Machine-learning estimates for known or invented materials

amorphous Si47Al35B18 oxynitride with 52% N | ML-r²SCAN+rVV10 (remark: a learned potential made the glass) | formation energy: -1.94 eV per atom
LiBr(100) [Fm-3m] on top of CuGaSe2(101) [I-42d] | ML-r²SCAN+rVV10 with HSE06 band edges | band offset VBM(film) − VBM(substrate): -2.10 eV
CaSi on AlAs(001) | ML-r²SCAN | energy per unit interface area: -0.30 J m-2
Al7Si4As7 (P3m1, No. 156), Sn dopant on an As site | ML-r²SCAN with HSE06 band edges (remark: further charges may be stable) | donor level (+1/0) above Ev: 0.09 eV